Predictions of a model fitted to DFT for materials that may not exist (not calculations).

[ML-r²SCAN] Mg₃Ga (P6̄m2): elastic constant (C33) = 78 GPa
[ML-r²SCAN] Sr₃V₂Cl₅F₂ (I4/mmm): elastic constant (C33) = 76 GPa
[ML-r²SCAN] Ca₉La₃Mg₆Cu₂Hg₁₂ (Pmmm): elastic constant (C33) = 67 GPa
[ML-r²SCAN+rVV10] BaMn₂P₂ (I4/mmm): elastic constant (C33) = 91 GPa
[ML-r²SCAN+rVV10] SrZr₂Bi₉ (P4/mmm): elastic constant (C33) = 70 GPa
[ML-r²SCAN] Ba₃PdPt₂ (Cmmm): elastic constant (C33) = 74 GPa
[ML-r²SCAN] Ca4Fe2Cu6Au5 (P42/mcm): elastic constant (C33) = 120 GPa
[ML-r²SCAN] Cr₆Ni₅Rh (Cmmm): elastic constant (C33) = 250 GPa
[ML-r²SCAN] Pt₂CuGe (P4/mmm): elastic constant (C33) = 269 GPa
[ML-r²SCAN] TaCoAl4 (Pmma): elastic constant (C33) = 253 GPa
[ML-r²SCAN] Sc₄ZrCo₃ (I4/mmm): elastic constant (C33) = 141 GPa
[ML-r²SCAN] ThZr₂TiAl (P4/mmm): elastic constant (C33) = 142 GPa